Machine-learning estimates, not calculations

ML-estimated HSE06 hybrid DFT run on m-HfO2, C_i-Li_i complex finished: association energy (C_i (q = +2) + Li_i (q = +1) ⇌ (C_i–Li_i) (q = +3), isolated defects minus complex) = -0.06 eV